Estimates, from a fitted model

ML-estimated elastic modulus [GPa]:
Zn3N | 110
Ti0.77V0.23C | 470
Ti$_{0.9}$Nb$_{0.1}$C | 470